{"formula": "PdAu", "sg": "C2/m", "case": "(010) surface", "xc": "ML-r²SCAN", "vacuum work function [eV]": 5.30}